Estimates, from a fitted model

Columns: ML-estimated bulk modulus K [GPa]; ML-estimated Debye temperature Θ_D [K]; ML-estimated heat of formation [eV/atom]; ML-estimated Young's modulus E [GPa]
Li3Ni2SbSe6 | 45.1 230 -0.70 51
Tm2CdSi2 [P4/mbm, tetragonal] | 90 330 -0.68 150
Mn3Al2Ge3O12 | 172 610 -2.4 210
Mn12NbP3O22 | 122 460 -2.3 110
Mn2TeMoO7 | 57 310 -1.8 68
TaTl7Se6 | 23.2 110 -0.50 27
IrB2 (iridium diboride) | 311 420 -0.17 290
Sc0.13Re0.87 | 312 330 -0.08 330
ZnSO2 | 47.0 330 -1.5 60